Calculated results with some random noise added

Task: estimate the approximate HSE result for a Nb–Ca defect pair (Nb_Hf–Ca_Hf) in baddeleyite-type HfO2 (remark: the host may rearrange around Ca_Hf–Nb_Hf(+1)).
Answer: transition level ε(+1/-1) measured from the VBM 1.08 eV